Formula; Functional; Remark; Result
Sr2TiO4 (110)/CaMg2Sb2 (0001) junction; ML-r²SCAN+rVV10 with HSE06 band edges; -; VBO (film relative to the substrate) -3.48 eV
film of ZrRu (100) on FeS2 (100); ML-r²SCAN+rVV10 with HSE06 band edges; this method failed a lab check; Schottky barrier Φn 0.43 eV